crystal  space group  functional  result
Zr2Ge2Tl  P4/mbm  ML-r2SCAN, from the Fermi surface  mean plasma frequency 3.22 eV
ordered IrSn0.75Si0.25  Pm  ML-DFT-r2SCAN  plasma frequency 5.12 eV
FeCo5  P-62m  ML-DFT-r2SCAN  plasma frequency 6.82 eV
Co4IrPd4  Pmn21  ML-DFT-r2SCAN  plasma frequency 4.44 eV
Ti2InN  P63/mmc  ML-DFT-r2SCAN  plasma energy in r2SCAN 3.34 eV
Sr3O2F  Cmcm  ML-DFT-r2SCAN  plasma frequency 2.03 eV
CaIrZnGe2  I-4m2  ML-DFT-r2SCAN  plasma frequency 4.43 eV
HfNbP  I4/mmm  ML-DFT-r2SCAN  plasma frequency 4.33 eV
YMg3In2  C2/m  ML-DFT-r2SCAN  plasma frequency 3.59 eV
Zr6Sc6Ti2Ge3C6  Pnma  ML-DFT-r2SCAN  plasma frequency 1.88 eV
Ru2InGe  Cm  ML-DFT-r2SCAN  plasma frequency 4.15 eV
YBi2Se4  R-3m  ML-r2SCAN+rVV10  plasma frequency 2.52 eV
YPdGa  Pnma  ML-DFT-r2SCAN  plasma frequency 3.87 eV
Li2Rh4As  P4/mmm  ML-DFT-r2SCAN  plasma energy in r2SCAN 5.66 eV
Mg7Ag2Ga  P3m1  ML-DFT-r2SCAN  plasma frequency 5.47 eV
Ti2RhIr2CuAl2  P-4m2  ML-DFT-r2SCAN  plasma frequency 3.24 eV
SRh2Pd4  P42/mnm  ML-DFT-r2SCAN  plasma frequency 3.93 eV
Ba2Ir3ZnSn4  P-4m2  ML-DFT-r2SCAN  plasma frequency 3.70 eV
Ba2Sr2Zr8Sc3Cu6  P3m1  ML-DFT-r2SCAN  plasma frequency 2.00 eV
BaCu3Ge2  P63/mmc  ML-DFT-r2SCAN  plasma frequency 4.99 eV
Pa2FeV6  P42/mnm  ML-r2SCAN+U  plasma frequency 2.37 eV
Ce3Ni6Al2  Im-3m  ML-DFT-r2SCAN  plasma frequency 1.62 eV
Fe3Be4  Immm  ML-DFT-r2SCAN  plasma frequency 5.23 eV
Ga4Al5  Cmmm  ML-DFT-r2SCAN  plasma frequency 9.91 eV